Surrogate-model predictions

compound; space group; system; method; result
zinc-blende ZnS; F-43m; Ag on Zn's site next to Nb on Zn's site; estimated HSE06; E_bind for (Ag_Zn–Nb_Zn)⁰ formed from Ag_Zn⁻ + Nb_Zn⁺ (energy cost of separating the pair) 0.52 eV
β-Si3N4; P63/m; B on Si's site next to S on N's site; ML-estimated HSE06; E_bind for (B_Si–S_N)²⁻ formed from B_Si⁻ + S_N⁻ (energy cost of separating the pair) 0.28 eV
2H-tungsten diselenide; P63/mmc; (Si_W–P_Se) defect complex; ML-HSE06; E_bind for neutral defects (energy cost of separating the pair) 0.2 eV
monoclinic zirconia; -; (Sc_Zr–Be_Zr) defect complex; ML-predicted HSE06; E_bind for (Be_Zr–Sc_Zr)⁺ formed from Be_Zr⁺ + Sc_Zr⁰ (energy cost of separating the pair) 1.01 eV
diamond cubic silicon; Fd-3m; (N_i–Cu_i) defect complex; estimated HSE06; E_bind for neutral defects (energy cost of separating the pair) 1.65 eV
hexagonal lanthanum oxide; -; (N_i–Ge_La) defect complex; estimated HSE06; E_bind for (Ge_La–N_i)⁵⁺ formed from Ge_La⁺ + N_i⁴⁺ (energy cost of separating the pair) 0.93 eV
monoclinic HfO2; P21/c; Mo on Hf's site next to interstitial Cu; surrogate HSE06; E_bind for Fermi level at the conduction band minimum (energy cost of separating the pair) 0.41 eV
HZO; Pc; (Sr_Zr–P_O) defect complex, alloy in an ordered configuration; ML-estimated HSE06; E_bind for (P_O–Sr_Zr)⁺ formed from P_O³⁺ + Sr_Zr²⁻ (energy cost of separating the pair) 1.62 eV